Compound & Symmetry & System & Method & Remark & Result \\
\hline
a-Ti0.92Ge0.08Ox & - & - & ML-r²SCAN with HSE06's shift & a learned potential made the glass; this method failed a lab check & predicted Tauc gap 4.02 eV \\
a-B0.79S0.12Zr0.09 (2.289 g/cc) & - & - & ML-r²SCAN+rVV10 & a learned potential made the glass & energy of formation ΔEf -0.15 eV atom⁻¹ \\
Mn6ZnGeN2 & Pmmn & (110) surface & ML-r2SCAN & - & surface formation energy 1.33 J m⁻² \\
RbNbSe3 & P212121 & temperature: 300 & ML-r²SCAN+rVV10 & - & isotope-pure κph at T = 300 K, averaged over directions (BTE, r2SCAN) 0.70 W/(m K) \\
AcHGe & I4_1md, no. 109 & - & ML-r2SCAN & - & compression modulus 65 GPa \\
PbRuO3 & P-43n, no. 218 & Pb on the Ru site (PbRu), in the growth environment that most promotes this defect & ML-r²SCAN with HSE06 band edges & further charges may be stable & formation energy (EF = Eg/2) 2.36 eV \\
BaMoS4 & I41/a & interstitial Ba, in the growth that favours it most & ML-r²SCAN+rVV10 with HSE06 band edges & further charges may be stable & formation energy (EF = Eg/2) 2.64 eV \\
ScAgSn & F-43m, no. 216 & - & ML-r2SCAN & - & shear modulus 40.7 GPa \\
a-Zr0.61Mg0.24Hf0.15O1.76 & - & - & ML-r²SCAN with HSE06's shift & a learned potential made the glass; this method failed a lab check & predicted Tauc gap 5.26 eV \\
amorphous Nb0.8La0.2O2.3 on GaN & - & - & ML-r²SCAN with hybrid band edges & a learned potential made the glass; this method failed a lab check & electron injection barrier 1.04 eV \\
film of a-Dy0.6Hf0.4O1.46N0.16 on 4H-SiC & - & - & ML-r²SCAN with hybrid band edges & a learned potential made the glass; this method failed a lab check; 4f levels left out & electron injection barrier 0.26 eV \\
a-S0.58Se0.42 & - & - & ML-r²SCAN+D3 & a learned potential made the glass & per-atom formation energy 0.06 eV atom⁻¹ \\
V2ZnTc2 & P4mm & - & ML-r2SCAN & - & shear modulus 104 GPa \\
Zn2GeSiP4 & I-4 & Sb on Ge's site & ML-r²SCAN with HSE06 band edges & further charges may be stable & (0/-1) thermodynamic transition level above the valence band edge 1.86 eV \\
platinum(111)/molybdenum dioxide (−101) (tugarinovite structure) & - & - & ML-r²SCAN+rVV10 & this method failed a lab check & work of interfacial separation per unit area 1.29 J m⁻² \\
β-(Al0.25Ga0.75)2O3/β-AlIn0.5Ga0.5O3 heterojunction, (−201) orientation, at the in-plane lattice constant of β-Al0.75In0.25GaO3 & - & - & an ML model of a dielectric-dependent hybrid with spin–orbit coupling & this method failed a lab check & valence band offset ΔEv (positive if lower in β-AlIn0.5Ga0.5O3) -0.26 eV \\